# Predictions of a model fitted to DFT for real and hypothetical materials (not simulated directly)

Crystal; Symmetry; System; Theory; Remark; Result
MnZnW2O8; Cmmm; -; ML-r²SCAN+U and HSE06; -; static relative permittivity 30.0
crystalline AgHf–Al2O3 interface; -; -; ML-r²SCAN; "a learned potential made the glass; this method failed a lab check"; effective work function of the metal on the dielectric 3.71 eV
TiIr3 on Si(110), with segregated Er; -; -; ML-r²SCAN with HSE06 band edges; "this method failed a lab check; 4f levels left out"; n-type barrier height 0.54 eV
Cr15Ru2Rh3; Cmmm, no. 65; pair of Cr_Rh and Rh_Cr antisite defects, charge: 0; ML-r²SCAN; -; antisite pair formation energy (nearby sites) 0.22 eV
Au(001)/CaCO3(10−14) (calcite type) interface; -; -; ML-r²SCAN+rVV10; this method failed a lab check; W_sep 0.56 J/m2
TaN(100) [Fm-3m] on top of Cs2P3(001) [Fmmm]; -; -; ML-r²SCAN+rVV10 with HSE06 band edges; this method failed a lab check; n-type barrier height 1.42 eV
Cd3Pd–HfO2 interface; -; -; ML-r²SCAN; "a learned potential made the glass; this method failed a lab check"; effective work function of the metal on the dielectric 3.91 eV
TmYO2Cl2; P3m1, no. 156; thulium-on-chlorine antisite defect, growth conditions giving the lowest defect formation energy; ML-r²SCAN with HSE06 band edges; further charges may be stable; defect formation energy with E_F halfway between the VBM and CBM 1.20 eV
Ni2In3 on top of Ge(110); -; -; ML-r²SCAN with HSE06 band edges; this method failed a lab check; n-type barrier height 0.61 eV
YCr5Fe7; Imm2, no. 44; -; ML-r²SCAN; -; predicted E_gap 0.00 eV
K2Be2O3; P2_1/c, no. 14; at a temperature of 300 K; ML-r²SCAN; -; isotopically pure lattice thermal conductivity 1.94 W/m·K
Sr2AgGa3; Fmmm, no. 69; (0 1 2) surface plane; ML-r²SCAN; -; work function 3.22 eV